Machine-learning estimates, not calculations

Ti2AlN(10-10) deposited on RbDyO2(0001)
functional: estimated r2SCAN+rVV10
remark: this method failed a lab check: work of separation
ideal work of separation (W_sep): 0.5 J/m²

Cu2ZnGeSe4(001) deposited on Ag2SO4(011)
functional: estimated r2SCAN+rVV10
ideal work of separation (W_sep): 0.77 J/m²

Pt2B(0001) deposited on Rh(111)
functional: estimated r2SCAN+rVV10
ideal work of separation (W_sep): 4.24 J/m²

CdTe(100) deposited on NaBr(100)
functional: estimated r2SCAN+rVV10
ideal work of separation (W_sep): 0.21 J/m²

ZrS2(0001) deposited on YOF(0001)
functional: estimated r2SCAN+rVV10
ideal work of separation (W_sep): 0.38 J/m²

GaAsO4(0001) deposited on AlF3(0001)
functional: estimated r2SCAN+rVV10
ideal work of separation (W_sep): 1.18 J/m²

Pnma YScO3(100) on Cmce P(010)
functional: estimated r2SCAN+rVV10
ideal work of separation (W_sep): 0.46 J/m²

Pm-3m RuAl(100) on Ibam SiS2(010)
functional: estimated r2SCAN+rVV10
remark: this method failed a lab check: work of separation
ideal work of separation (W_sep): 2.92 J/m²